These calculated values have been blurred a little, so none is exact.

This section concerns beryllium substituted for gallium or indium at the interface between In0.25Ga0.75As and the GaAs(001) substrate (1.56×10¹⁴ cm⁻²), whose ΔE_seg (GaAs bulk → interface) in approximate r²SCAN is about -0.10 eV.
Going by approximate HSE, the impurity energy at the interface relative to the Ge interior for substitutional Se on Ge or Si sites at the Ge/Si0.25Ge0.75(001) interface (1.59×10¹⁴ cm⁻²) (remark: the alloy is an ordered stand-in) should be about -0.1 eV.
The approximate r²SCAN result for the ΔE_seg (In0.5Ga0.5P bulk → interface) of the In0.5Al0.5P/In0.5Ga0.5P(001) heterojunction with an interfacial N_P defect (1.55×10¹⁴ cm⁻²) is -0.61 eV.
For B in place of Al or Ga at the interface of AlN on GaN(0001) (2.85×10¹⁴ per cm²), the ΔE_seg (GaN bulk → interface) expected from approximate HSE is about 0.01 eV.
